| Compound | Space group | Case | Method | Remark | Result |
|---|---|---|---|---|---|
| EuCuAs | P63/mmc | (0001)-oriented surface | ML-DFT (r2SCAN) | - | surface energy 1.13 J/m² |
| a-Si0.422B0.289N0.289:H (17 at.% H, mass density 2.310 g cm⁻³) | - | - | ML-r2SCAN+rVV10 | a learned potential made the glass | formation energy -0.32 eV/atom |
| BiNiS2O8 | P-3m1 | - | ML-r2SCAN+U | - | electron effective mass 4.4 electron masses |
| KNaNbOF5 | P4/nmm | - | ML-DFT (r2SCAN) | - | hole mass 15.5 m_e |
| a-SrSiMgON (23.5 at.% Sr, 13.6 at.% Si, 9.9 at.% Mg, 38.2 at.% O and 14.9 at.% N) | - | - | ML-hybrid DFT (HSE06) | a learned potential made the glass | estimated gap with tail states 3.14 eV |
| a-Zr–Ta–C (11 at.% Zr, 5 at.% Ta and 84 at.% C, mass density 3.176 g cm⁻³) | - | - | ML-r2SCAN+rVV10 | a learned potential made the glass | formation energy 0.48 eV/atom |
| Ti (0001) coating on zinc blende-type SiC (110) | - | - | ML-r2SCAN+rVV10 with HSE06 band edges | - | electron barrier 0.53 eV |
| SrIn3Co4Cu3 | F-43m | - | ML-DFT (r2SCAN) | - | estimated band gap 0.00 eV |
| Ni3Te4 homobilayer | - | - | ML-r2SCAN+rVV10 | this method failed a lab check | work of separation 0.600 J/m² |
| Rb3K2ReO6 | C2/m | - | ML-r2SCAN and PBEsol+U | - | electronic permittivity 3.73 |
| GaHF4 | P21/c | - | ML-r2SCAN+rVV10 | - | estimated band gap 6.65 eV |
| HfC | Fm-3m | (100) surface | ML-RPBE | - | adsorption energy of N by RPBE 0.14 eV |
| amorphous As38Sb7Te45Se10 | - | - | ML-r2SCAN+D3 | a learned potential made the glass | estimated gap without tail states 1.08 eV |
| ZrSi | Pnma | single Zr ↔ Si site swap, charge: 0 | ML-DFT (r2SCAN) | - | energy to exchange two nearby atoms 5.67 eV |
| OsAs2Se | Cmcm | - | ML-hybrid DFT (HSE06) | - | formation energy -0.14 eV per atom |
| PrRu4As12 | Im-3 | - | ML-DFT (r2SCAN) | - | formation energy -0.54 eV per atom |
| fcc Ga | - | Ag at infinite dilution | ML-DFT (r2SCAN) | - | heat of solution from its element 0.28 eV |
| amorphous As19Sb8Te59Se14 | - | - | ML-r2SCAN+D3 | a learned potential made the glass | formation energy 0.07 eV/atom |
| Zn4SnSe3 | P-3m1 | (10-12)-oriented surface | ML-DFT (r2SCAN) | - | work function 4.41 eV |
| Y12PdRh3 | P321 | - | ML-DFT (r2SCAN) | - | bulk modulus 57 GPa |
| W3Al2C | P4132 | Al and W on each other's sites, charge: 0 | ML-DFT (r2SCAN) | - | energy to exchange two nearby atoms 1.02 eV |
| amorphous silicon sodium boron oxide (Na/(Si+Na+B) = 0.31, B/(Si+Na+B) = 0.1) | - | - | ML-r2SCAN with HSE06's shift | a learned potential made the glass; this method failed a lab check | estimated Tauc gap 6.12 eV |
| K0.5Ag0.5NbO3/NaSbO3 on Sr0.5Pb0.5TiO3(001) | - | - | an ML model of a dielectric-dependent hybrid + SOC | this method failed a lab check | electron barrier from the first layer into the second -0.55 eV |
| K10Y3Ag5Se12 | Immm | temperature: 300 | ML-DFT (r2SCAN) | - | mean lattice thermal conductivity with one isotope of each element at 300 K by the Boltzmann equation in r2SCAN 0.69 W/(m K) |